crystal & symmetry & system & theory & remark & result \\
\hline
Al1 F12 Fe1 Li5 & Amm2 & - & ML-HSE06 & - & optical dielectric constant 2.27 \\
amorphous Sb24Si18Te41Se17 & - & - & ML-r2SCAN+D3 & a learned potential made the glass & form. energy -0.07 eV per atom \\
Ibam Ba$_{2}$ZnSb$_{2}$(110) grown on R-3m CaGa$_{2}$As$_{2}$(11-20) & - & - & ML-r2SCAN+rVV10 with HSE06 band edges & - & valence band offset ΔE$_{v}$ (positive if lower in CaGa$_{2}$As$_{2}$) -0.57 eV \\
Mn9Co8Al18Ge & C2/m & - & ML-r2SCAN & - & bulk elastic modulus 124 GPa \\
Ge2 Mo1 Ni1 & Amm2 & - & ML-r2SCAN & - & estimated energy band gap 0.00 eV \\
B1 Ga2 Pt4 Y1 & P4/mmm & - & ML-r2SCAN & - & bare plasma frequency ω$_{pl}$ 4.69 eV \\
Sr5Hf2N6 & P-1 & - & ML-r2SCAN & - & static dielectric constant ε$_{0}$ 15.5 \\
Al2 La1 Rh1 (110) & Cmcm & - & ML-BEEF-vdW, on RPBE's structures & - & E$_{ads}$ of CO (BEEF-vdW) -1.42 eV \\
ordered Ga$_{2.5}$Al$_{0.5}$Mo$_{2}$ & Pmmm & - & ML-r2SCAN & - & formation energy per atom -0.10 eV per atom \\
barium tungstate (101) & I4$_{1}$/a & - & ML-r2SCAN+U & - & surface energy 0.55 J/m² \\
F4 K2 O1 Te1 & C2/c & - & ML-r2SCAN+rVV10 & - & formation energy per atom -2.53 eV per atom \\
melt-quenched amorphous Bi$_{28}$Sn$_{24}$Se$_{29}$S$_{19}$ & - & - & ML-r2SCAN with HSE06's shift & a learned potential made the glass; this method failed a lab check & estimated E$_{Tauc}$ 0.88 eV \\
potassium dihydrogen vanadate & P1 & - & ML-r2SCAN+rVV10 & - & bulk elastic modulus 30.6 GPa \\
PtBi$_{2}$/Cd$_{2}$SeTe(001) interface & - & - & ML-r2SCAN & - & interface energy E$_{int}$ 0.61 J/m² \\
K2CO3 & C2/c & - & ML-HSE06 & - & optical dielectric constant 2.24 \\
interface of Hg$_{0.3125}$Zn$_{0.5}$Mg$_{0.1875}$Se with GaAs on InP(001) & - & - & ML-HSE06 + spin-orbit coupling & this method failed a lab check & conduction band offset ΔE$_{c}$ (positive if lower in Hg$_{0.3125}$Zn$_{0.5}$Mg$_{0.1875}$Se) 0.16 eV \\
melt-quenched amorphous (HfO$_{2}$)$_{0.786}$(Y$_{2}$O$_{3}$)$_{0.156}$(CaO)$_{0.058}$ & - & - & ML-r2SCAN & a learned potential made the glass & static dielectric constant 18.9 \\
melt-quenched amorphous Ga$_{14}$Si$_{18}$Se$_{68}$ & - & - & ML-r2SCAN+D3 & a learned potential made the glass & form. energy -0.40 eV per atom \\
amorphous Zr$_{0.8}$Ta$_{0.2}$O$_{2.1}$–GaN interface & - & - & ML-r2SCAN with hybrid band edges & a learned potential made the glass; this method failed a lab check & conduction band offset (barrier for electrons) 1.31 eV \\
KCa4(BO3)3 & Ama2 & I on O's site & ML-HSE06 & further charges may be stable & acceptor ionization energy (0/−1) 4.92 eV \\
Dy4 P3 & R-3m & - & ML-HSE06 & 4f levels left out & estimated energy band gap 0.00 eV \\
BaCuBiS3 & Cmcm & Cu migration by the interstitial mechanism, charge: 1, path: the easiest & ML-HSE06 on a learned potential's paths & - & migration energy ΔE$_{m}$ 0.35 eV \\
As1 B1 Ge30 Ni25 Pd5 Rh1 Se1 & Pm & - & ML-r2SCAN & - & formation energy per atom -0.26 eV per atom \\
Mn1 Te5 & C2 & - & ML-r2SCAN & - & shear modulus G 10.8 GPa \\